Estimated by a model fitted to DFT

estimated r2SCAN+rVV10 gives a Sr2Nb5O9(001) [P4/mmm]/InGaSb2(001) [P-4m2] [zincblende (100)] junction (remark: this method failed a lab check: work of separation) a work per unit area to separate the interface into two free surfaces of 1.08 J m⁻².

estimated r2SCAN+rVV10 predicts that a MoO2(101) [P4_2/mnm]/YZn(110) [Pm-3m] junction has a work per unit area to separate the interface into two free surfaces of 2.95 J m⁻².

estimated r2SCAN+rVV10 predicts that a La2O3(0001) [P-3m1]/Te2O5(100) [P2_1] junction has a work per unit area to separate the interface into two free surfaces of 1.23 J m⁻².

estimated r2SCAN+rVV10 predicts that α-MoB-type WB(110) covered by Pt(001) (remark: this method has passed no lab check, and failed one on pairs that react) has a reversible work per unit area to separate the interface into two free surfaces of 4.39 J m⁻².

estimated r2SCAN+rVV10 predicts that a Ti(10-11) [P6_3/mmc]/ScAl3(110) [Pm-3m] junction has a work per unit area to separate the interface into two free surfaces of 3.65 J m⁻².

estimated r2SCAN+rVV10 predicts that I41md NbAs(103) on Pnma NiSi(001) has a work per unit area to separate the interface into two free surfaces of 2.59 J m⁻².

estimated r2SCAN+rVV10 predicts that a LaPb3(110) [Pm-3m]/AgGaTe2(110) [I-42d] junction (remark: this method failed a lab check: work of separation) has a work per unit area to separate the interface into two free surfaces of 0.97 J m⁻².

estimated r2SCAN+rVV10 gives an YSi2(10-11) [P6/mmm]/Co2Si(100) [Pnma] junction a work per unit area to separate the interface into two free surfaces of 3.92 J m⁻².

estimated r2SCAN+rVV10 gives an Ir(110) [Fm-3m]/Ru7B3(10-10) [P6_3mc] junction a work per unit area to separate the interface into two free surfaces of 5.19 J m⁻².

estimated r2SCAN+rVV10 predicts that a NiSi2(110) [Fm-3m]/RuAl(111) [Pm-3m] junction has a work per unit area to separate the interface into two free surfaces of 4.56 J m⁻².

estimated r2SCAN+rVV10 predicts that cubic perovskite-type SrMoO3(110) covered by Sb(0001) (remark: this method has passed no lab check, and failed one on pairs that react) has a reversible work per unit area to separate the interface into two free surfaces of 0.55 J m⁻².

estimated r2SCAN+rVV10 gives Fm-3m TiC(100) on I4/mcm Ni2B(110) a work per unit area to separate the interface into two free surfaces of 3.11 J m⁻².

estimated r2SCAN+rVV10 gives Pnma Ir3Si4(100) on I41/a SrWO4(001) (remark: this method failed a lab check: work of separation) a work per unit area to separate the interface into two free surfaces of 1.1 J m⁻².

estimated r2SCAN+rVV10 predicts that P63/mmc Tc(10-11) on Fd-3m LaPt2(111) has a work per unit area to separate the interface into two free surfaces of 3.65 J m⁻².

estimated r2SCAN+rVV10 predicts that a Nb2B3(010) [Cmcm]/NbRu(111) [P4/mmm] junction has a work per unit area to separate the interface into two free surfaces of 4.53 J m⁻².

estimated r2SCAN+rVV10 predicts that I41/amd ScVO4(100) on I41/amd HfSiO4(100) has a work per unit area to separate the interface into two free surfaces of 2.09 J m⁻².